Machine-learning estimates for possibly hypothetical materials (not calculations):

| crystal | symmetry | system | functional | remark | result |
|---|---|---|---|---|---|
| orthorhombic B3Co4Ge | Pmmm, #47 | - | ML-r²SCAN | - | bulk modulus 250 GPa |
| CdSnAsP | I212121 | - | ML-r²SCAN | - | mean κ_lat at 300 K with no phonon–isotope scattering (r2SCAN phonon BTE) 11 W/(m K) |
| Ni(100) [Fm-3m] contact to MgGeN2(010) [Pna2_1], fit 3 | - | - | ML-r2SCAN+rVV10 with HSE06 band edges | this method failed a lab check | electron barrier height 1.8 eV |
| amorphous Ga50In36Sn14 oxide | - | - | ML-r²SCAN | a learned potential made the glass | total dielectric constant (electronic + ionic) 14 |
| monolayer PtSe2 on TaC(100) | - | - | ML-r2SCAN+rVV10 with HSE06 band edges | this method failed a lab check | electron barrier height 0.6 eV |
| interface of ZnCdSe (Zn content 25%) with In0.9375Al0.0625As0.125P0.875 on InP(001) | - | - | ML-HSE06+SOC | this method failed a lab check | valence band offset ΔEv (positive if lower in In0.9375Al0.0625As0.125P0.875) -0.4 eV |
| tetragonal As4Se8Si | P-4, #81 | - | ML-r2SCAN+rVV10 | - | me* 0.7 m_e |
| orthorhombic O3Sr2Zn | Pnma, #62 | B_i center, in the growth that favours it most | ML-r2SCAN with HSE06 band edges | further charges may be stable | E_form (EF at midgap) 2.3 eV |
| Zr20.5Al15.4O64.1 glass | - | - | ML-r2SCAN with HSE06's shift | a learned potential made the glass; this method failed a lab check | estimated Eg (Tauc) 5.3 eV |
| Rb3NpGe2S6 | P2/c | - | ML-HSE | - | estimated band-gap energy 2.3 eV |
| stack with a mixed oxide of lithium (50%) and titanium (50%) between amorphous SiO2 and amorphous HfO2 | - | - | ML-r²SCAN | a learned potential made the glass; this method failed a lab check; the HfO2 is largely crystalline | Vth change -0.63 V |
| cubic praseodymium titanate | Fd-3m, #227 | - | ML-r²SCAN | without LO-TO splitting | ω_max(Γ) 753 1/cm |
| SrF2(111) [Fm-3m]/Ca4Sb2O(001) [I4/mmm] stack | - | - | ML-r2SCAN+rVV10 with HSE06 band edges | - | valence band offset ΔEv (positive if lower in Ca4Sb2O) -6.4 eV |
| monoclinic C14H18Br2B2 | C2, #5 | - | ML-HSE | - | estimated band-gap energy 4.4 eV |
| CrB(010) [Cmcm] contact to SrBi2O4(100) [C2/m] | - | - | ML-r2SCAN+rVV10 with HSE06 band edges | this method failed a lab check | electron barrier height 0.6 eV |
| stack with a mixed oxide of strontium (50%) and samarium (50%) between amorphous SiO2 and amorphous HfO2 | - | - | ML-r²SCAN | a learned potential made the glass; this method failed a lab check; the HfO2 is largely crystalline | Vth change -0.88 V |
| MnPS3(001) [C2/m] covered by CaCrO4(110) [I4_1/amd] | - | - | ML-r2SCAN+rVV10 | this method failed a lab check | work of interfacial separation 0.3 J m⁻² |
| Ga32.1W7.4Si1.6O29.4N29.4 glass | - | - | ML-r2SCAN+rVV10 | a learned potential made the glass | modulus of elasticity 117 GPa |
| amorphous As26Y39Sb16Te19 | - | - | ML-r2SCAN+rVV10 | a learned potential made the glass | mass density ρm 5.6 g/cm3 |
| Ti19.5B16.6O63.9 glass | - | - | ML-r2SCAN with HSE06's shift | a learned potential made the glass; this method failed a lab check | estimated Eg (Tauc) 4.2 eV |
| hexagonal N2Tb3Y | P6_3/mmc, #194 | (10-10) surface | ML-r²SCAN | - | vacuum work function 3.0 eV |
| silicon-arsenic-selenium glass (15 at.% Si, 52 at.% As and 33 at.% Se) | - | - | ML-r2SCAN+rVV10 | a learned potential made the glass | modulus of elasticity 19 GPa |
| Al25.1Hf6.3Ca5.1Ti2.7O60.8 glass | - | - | ML-r2SCAN with HSE06's shift | a learned potential made the glass; this method failed a lab check | estimated Eg (Tauc) 4.6 eV |
| Zr4NbAl5Fe7Cu3 | Pmm2 | - | ML-r²SCAN | - | plasma energy 2.0 eV |